Surrogate-model predictions

cubic indium oxide, complex formed by As substituting for In and Al substituting for In; ML-estimated HSE; pair binding energy (isolated defects minus complex) for Al_In⁰ + As_In⁺² -> (Al_In–As_In)⁺² 0.2 eV